Estimates, from a fitted model

Thanks — so BrHoO has an ML-estimated band gap of 5.6 electronvolts, right?